# Surrogate-model predictions for known or invented materials (not simulated directly)

compound, symmetry, method, result
YBOsS5, Pnnm, ML-DFT-r2SCAN, isochoric specific heat capacity (298 K) 0.374 kJ/(kg K)
Sr3As18P7Pt15, C2/c, ML-r2SCAN+rVV10, vibrational free energy F_vib at T = 200 K 12.8 meV/atom
intermetallic V3W8, C2/m, ML-DFT-r2SCAN, Im ε_inter at ħω = 0.75 eV 36.6
copper cadmium indium telluride (Cu7CdIn8Te16), I-4, ML-HSEsol, ρ_calc 6.09 g/cm^3
barium scandium boride (BaSc12B6), R-3m, ML-DFT-r2SCAN, C12 37 GPa
BiLiKCsO3, P21/m, ML-DFT-r2SCAN, n-type DOS effective mass 3.2 m₀
HfNiSi, P-62m, ML-DFT-r2SCAN, Fermi-level spin polarization 0 %
O12H8BrCuN2, P-1, ML-r2SCAN+rVV10, bulk modulus under hydrostatic loading 24 GPa
barium zinc aluminum fluoride (BaZnAlF7), P2/c, ML-DFT-r2SCAN, electron-polaron mass m_pol 1.61 m₀
intermetallic Ca16Mg2ZnW3, C2/m, ML-DFT-r2SCAN, r.m.s. Fermi speed 2.35 ×10⁵ m/s
AmTa3O9, P-1, ML-r2SCAN shifted to the HSE06 gap, zero-frequency electronic refractive index 2.10
Ge4Zr3TiO12, P1, ML-DFT-r2SCAN, largest electromechanical coupling k_t² 13.17 %